Surrogate-model predictions

With ML-r2SCAN+rVV10, we obtain for Fm-3m Ni(110) on I-42d CuGaSe2(110) (remark: this method failed a lab check: work of separation) a work of separation of 2.13 J/m2.

With ML-r2SCAN+rVV10, we obtain for Fm-3m Ar(111) on P63mc ZnO(0001)B a work of separation of 0.2 J/m2.

With ML-r2SCAN+rVV10, we obtain for Cmcm HfGe2(010) on Fd-3m Si(100) (remark: this method failed a lab check: work of separation) a work of separation of 3.05 J/m2.

With ML-r2SCAN+rVV10, we obtain for Ce(111) on Ni2B(101) (CuAl2 structure) (remark: this method has passed no lab check, and failed one on pairs that react) a work of separation of 3.83 J/m2.